Sr₇La₄Y₄Zn₁₆Sn (space group Pnma) was studied in ML-DFT (r2SCAN), where its Young's modulus E equals 65 GPa.